Approximate values from a learned model for materials that may not exist (not simulated directly)

PtNi₄Fe₃ (Pmma, no. 51); ML-r2SCAN meta-GGA; plasma energy in r2SCAN: 5.25 eV